Estimates for ideal, clean interfaces

Within estimated r2SCAN+rVV10, the orthorhombic ZrSi(001)/TiO2(101) (P42/mnm) interface (remark: this method failed a lab check: work of separation) is found to have an interfacial work of separation of 1.88 J/m^2.
P63/mmc Nb2AlC(0001) on Pm-3m Ti3InN(111) was studied in estimated r2SCAN+rVV10, where its interfacial work of separation equals 5.21 J/m^2.
Within estimated r2SCAN+rVV10, the cubic SrHg(100)/L21 Co2MnAl(100) interface is found to have an interfacial work of separation of 2.63 J/m^2.
Within estimated r2SCAN+rVV10, the trigonal V6C5(0001)/tetragonal Nb5Ge3(110) interface is found to have an interfacial work of separation of 5.3 J/m^2.